* AlxGa1−xSb (x = 0.625)–InAs1−xPx (x = 0.625) heterointerface grown on InP(110): ML-HSE06 + SOC (remark: this method failed a lab check) electron barrier from the first layer into the second -0.59 eV
* InxAl1−xAs (x = 0.625)–Zn0.3125Mg0.6875Se0.4375Te0.5625 heterointerface grown on GaAs(001): ML-HSE06 + SOC (remark: this method failed a lab check) electron barrier from the first layer into the second 0.43 eV
* AlxGa1−xN (x = 0.1875)–InxAl1−xN (x = 0.0625) heterointerface grown on GaN(10−10): ML-HSE06 + SOC (remark: this method failed a lab check) electron barrier from the first layer into the second 0.63 eV
* InP/Al0.5Ga0.5P on In0.75Al0.25As(001): ML-HSE06 + SOC (remark: this method failed a lab check) electron barrier from the first layer into the second 0.04 eV
* AlAs1−xPx (x = 0.375)–AlAs1−xPx (x = 0.4375) heterointerface grown on AlAs(001): ML-HSE06 + SOC (remark: this method failed a lab check) electron barrier from the first layer into the second -0.03 eV
* InxAl1−xN (x = 0.1875)–In0.0625Al0.0625Ga0.875N heterointerface grown on GaN(0001): ML-HSE06 + SOC (remark: this method failed a lab check) electron barrier from the first layer into the second -0.43 eV
* HgxCd1−xS (x = 0.0625)–HgxZn1−xS (x = 0.3125) heterointerface grown on InP(001): ML-HSE06 + SOC (remark: this method failed a lab check) electron barrier from the first layer into the second 0.11 eV
* In0.5625Al0.25Ga0.1875As–GaAs1−xSbx (x = 0.9375) heterointerface grown on GaSb(001): ML-HSE06 + SOC (remark: this method failed a lab check) electron barrier from the first layer into the second 0.49 eV